Estimates, from a fitted model

Each compound, then its ML-estimated thermal conductivity k [W m⁻¹ K⁻¹]
Sr₂.₉₈₅Ag₀.₀₁₅Sb₂: 1.16
ZrFeAs: 5.9
BaPd0.25S4.75Si2: 1.13
Sn₂KP₃Br₂₀: 0.51
BaNi₂Se₃O₁₂: 2.59
Sb2CdSn: 3.41
AgCr₁.₆Ge₀.₄S₄: 1.18
O₃PTe₃: 2.00
GaH3: 6.0
I₇RbSn₃: 0.376
Na₀.₉K₀.₁F: 7.2
BiCuSeF₂: 0.78
HfNa₂O₃: 4.14
CrTa₃Se₆: 1.93
FeRb₂GeS₄: 1.30
GeCo2S4 (Pnma): 2.64
CrC3F6: 2.66
Sr₃In₀.₂₄Al₂.₇₆N₅ (P1̄, triclinic): 2.88
LaZn₀.₅₅₂Co₀.₀₄₈B₂: 8.8
SnAg₂SrTe₄ (I222, orthorhombic): 0.486
BiMnSeCl₂ (Cmcm, orthorhombic): 0.87
La₃O₄ (Pnma, orthorhombic): 3.57
Ni₃CuFe₆: 48.6
AlPO3.96C0.04: 3.59